Estimated by a model fitted to DFT

I41/amd Sn(101) on Pm-3m ThRh3(111) | estimated r2SCAN+rVV10 | work of separation: 3.01 J/m²
Zr(0001) grown on Cu2WS4(001) | estimated r2SCAN+rVV10 (remark: this method failed a lab check: work of separation) | work of separation: 2.23 J/m²
YbSi2(11-20) grown on Ni3Sn4(20-1) | estimated r2SCAN+rVV10 | work of separation: 2.07 J/m²
Cu(111) grown on PrCuS2(001) | estimated r2SCAN+rVV10 (remark: this method failed a lab check: work of separation) | work of separation: 1.25 J/m²
Mg3Sb2(10-11) grown on PbI2(0001) | estimated r2SCAN+rVV10 | work of separation: 0.25 J/m²
Re(0001) grown on IrSi(011) | estimated r2SCAN+rVV10 | work of separation: 3.94 J/m²
YSe(100) grown on AlSb(110) | estimated r2SCAN+rVV10 (remark: this method failed a lab check: work of separation) | work of separation: 0.82 J/m²
Fm-3m Pt(111) on Fdd2 Au2O3(010) | estimated r2SCAN+rVV10 (remark: this method failed a lab check: work of separation) | work of separation: 2.4 J/m²
Pm-3m SrMg(110) on P63/mmc Ti2AlN(0001) | estimated r2SCAN+rVV10 | work of separation: 2.26 J/m²
P63/mmc AuSn(0001) on Fd-3m HfW2(100) | estimated r2SCAN+rVV10 | work of separation: 3.96 J/m²
TiW(100) [bcc (100)] grown on MgAu(100) | estimated r2SCAN+rVV10 | work of separation: 4 J/m²
Pt3Te4(0001) grown on AlP(111)B | estimated r2SCAN+rVV10 (remark: this method failed a lab check: work of separation) | work of separation: 0.35 J/m²
MgAu(110) grown on PbF2(110) | estimated r2SCAN+rVV10 (remark: this method failed a lab check: work of separation) | work of separation: 0.85 J/m²
P63/mmc RhTe(10-10) on I-42d CuInS2(110) | estimated r2SCAN+rVV10 (remark: this method failed a lab check: work of separation) | work of separation: 0.8 J/m²
Pm-3n W(100) on I-42d SiO2(100) | estimated r2SCAN+rVV10 (remark: this method failed a lab check: work of separation) | work of separation: 2.82 J/m²
ferroelectric orthorhombic HfO2(100) grown on Li2CeP2(0001) | estimated r2SCAN+rVV10 | work of separation: 0.65 J/m²
Zr3AlN(001) grown on Ti3InN(111) | estimated r2SCAN+rVV10 | work of separation: 3.03 J/m²
LuPd(110) grown on ZnSe(110) | estimated r2SCAN+rVV10 (remark: this method failed a lab check: work of separation) | work of separation: 1.57 J/m²
NiGe(001) grown on cubic HfO2(110) | estimated r2SCAN+rVV10 (remark: this method failed a lab check: work of separation) | work of separation: 1.06 J/m²
Pnma SrSnO3(101) on Pm-3m RbAu(100) | estimated r2SCAN+rVV10 | work of separation: 1.23 J/m²
ZrGe2(021) grown on RuAl(111) | estimated r2SCAN+rVV10 | work of separation: 4.31 J/m²
P4/mmm FePt(101) on Pm-3m ScPt(111) | estimated r2SCAN+rVV10 | work of separation: 3.16 J/m²
Li(100) grown on Ta5Si3(110) | estimated r2SCAN+rVV10 | work of separation: 2.42 J/m²
CuS(0001) grown on AlTi4N3(0001) | estimated r2SCAN+rVV10 | work of separation: 4.9 J/m²
Gd2BiO2(103) grown on RbLaO2(10-14) | estimated r2SCAN+rVV10 (remark: this method failed a lab check: work of separation) | work of separation: 0.93 J/m²
HoRh(110) grown on hexagonal NbN(10-11) | estimated r2SCAN+rVV10 | work of separation: 3.31 J/m²
NaAlF4(010) grown on BaSiF6(10-10) | estimated r2SCAN+rVV10 | work of separation: 0.26 J/m²
CuPd(110)/matlockite-type BiOCl(001) interface | estimated r2SCAN+rVV10 (remark: this method failed a lab check: a work of adhesion's change between two substrates) | work of separation: 0.62 J/m²
Fm-3m LaSe(100) on I41/amd YVO4(110) | estimated r2SCAN+rVV10 (remark: this method failed a lab check: work of separation) | work of separation: 1.11 J/m²
YSe(100) grown on SnF4(001) | estimated r2SCAN+rVV10 (remark: this method failed a lab check: work of separation) | work of separation: 4.44 J/m²
Pm-3m Pd3Sn(111) on P21/c MoO2(10-1) | estimated r2SCAN+rVV10 | work of separation: 1.19 J/m²
Ag(100) grown on YB2(10-10) | estimated r2SCAN+rVV10 | work of separation: 2.52 J/m²